crystal & symmetry & functional & remark & result \\
\hline
Y3MgCu3Fe2 & Amm2, No. 38 & ML-r2SCAN meta-GGA & - & interband part of Im ε(ω) at a photon energy of 1.25 eV 30.7 \\
amorphous Al/Mg-doped SiO2 (12 cation % Al and 3 cation % Mg) & - & ML-r²SCAN+rVV10 & a learned potential made the glass & mean coordination of the cations 4.02 \\
ZrMnRuSi & F-43m & ML-r2SCAN meta-GGA & - & largest magnetic moment from the spin density integrated over an atomic sphere 3.23 μ_B \\
P63/mcm Ti5Si3(0001) on Fm-3m HfO2(110) & - & ML-r²SCAN+rVV10 with HSE06 band edges & this method failed a lab check & hole injection barrier 4.38 eV \\